Surrogate-model predictions

With estimated r2SCAN+rVV10, we obtain for Pm-3m BaMoO3(100) on Pnma SrZnO2(001) (remark: this method failed a lab check: work of separation) a work of separation (WoS) of 1.79 J m⁻².
With estimated r2SCAN+rVV10, we obtain for I4/mmm In(110) on Fm-3m KCl(100) (remark: this method failed a lab check: work of separation) a work of separation (WoS) of 0.23 J m⁻².
With estimated r2SCAN+rVV10, we obtain for orthorhombic V₆Si₅ (010) on top of orthorhombic MoP₂ (021) a work of separation (WoS) of 3.67 J m⁻².
With estimated r2SCAN+rVV10, we obtain for B2 TbMg (100) on top of cubic ZnGa₂O₄ (100) (remark: this method failed a lab check: work of separation) a work of separation (WoS) of 3.96 J m⁻².